Hf5Si3(0001) grown on Zr3AlN(010) by ML-r2SCAN+rVV10 → contact potential difference Φ(Hf5Si3) − Φ(Zr3AlN) -0.48 eV
YSe(100) grown on cubic La(100) by ML-r2SCAN+rVV10 → contact potential difference Φ(YSe) − Φ(La) -0.19 eV